Predictions of a model fitted to DFT for possibly hypothetical materials.

When RbSnAs (P63mc) is calculated with ML-r²SCAN+rVV10 and r²SCAN, the maximum energy harvesting figure of merit is 0.32 GPa.
We ran ML-r2SCAN on Y15Si4Ge2 (I4/mcm) and found that its total DOS at the Fermi energy is 0.73 per eV per atom.
We ran ML-r2SCAN on LaAlP (Pnma) and found that its Young's modulus E is 104 GPa.
When the InSb0.125As0.875/Al0.4375Ga0.5625As0.5Sb0.5 heterojunction, (001) orientation, at the in-plane lattice constant of GaSb is calculated with ML-HSE06 with spin–orbit coupling, the predicted E_g(InAs0.875Sb0.125) is 0.132 eV.
We ran ML-r²SCAN+rVV10 on Ga2SiSe (I-42d) and found that its E_coh (SOC) is 3.66 eV atom⁻¹.
When YCuSn (P63mc) is calculated with ML-r2SCAN, the lattice vibrational free energy at 1000 K is -438 meV/atom.
We ran ML-r2SCAN on Nb8TlIn8C6 (Pmmm) and found that its interband ε_2 at 0.75 eV is 39.3.
When Tm(OH)2Cl (Pnma) is calculated with ML-r²SCAN+rVV10, the lattice vibrational free energy at 600 K is 37 meV/atom.
We ran ML-r²SCAN+rVV10 on NiNbSe5 (Pmmn) and found that its reflectance at a wavelength of 450 nm is 39.0 %.
When IrRh2In (Cmmm) is calculated with ML-r2SCAN, the interband ε_2 at 0.75 eV is 65.
When SnN2S2 (C2/m) is calculated with ML-r2SCAN, the effective hole mass for density of states calculations is 6.4 m_e.
We ran ML-r2SCAN on BaZnSi3O8 (P-1) and found that its ω_LO,max is 1189 cm^-1.
We ran ML-r2SCAN on Au3InP2 (P21/m) and found that its reflectance at a wavelength of 450 nm is 52.5 %.
We ran ML-r2SCAN on Zr3Sc8PdSe4S3O3 (P-4m2) and found that its interband ε_2 at 0.5 eV is 40.6.
We ran ML-r2SCAN on Li5Ce5B48 (Pmmm) and found that its net magnetization is 0.001 μ_B/atom.
We ran ML-r²SCAN+rVV10 on Sr4ZnCd3Ni4F24 (P-6) and found that its Young's modulus E is 91 GPa.
When GaZn (P213) is calculated with ML-r2SCAN, the interband ε_2 at 3 eV is 12.7.
We ran ML-r2SCAN on ScIn2 (Cmmm) and found that its visible light transmittance of a 10 nm film is 19.0 %.
We ran ML-r2SCAN on IrCuIn2 (P-3m1) and found that its ρ_0λ product is 11.1 ×10⁻¹⁶ Ω m².
We ran ML-r2SCAN on Hf3Rh2In4 (Cmmm) and found that its longitudinal sound velocity is 4.04 km s⁻¹.
When BaY2V6 (P6/mmm) is calculated with ML-r2SCAN (remark: probably metallic, and in good metals electrons carry most of the heat), the minimum phonon thermal conductivity is 0.579 W/m-K.
When Rb4NaFe2F11 (R-3m) is calculated with ML-r²SCAN+U shifted to the HSE06 gap, the predicted absorption onset relative to the band gap is 0.449 eV.
We ran ML-r²SCAN shifted to the HSE06 gap on K2NpCoO7 (Ama2) and found that its Abbe no. is 9.7.
When Cu5Ga3Se6I2 (I-43m) is calculated with ML-r²SCAN+rVV10, the Young's modulus E is 64 GPa.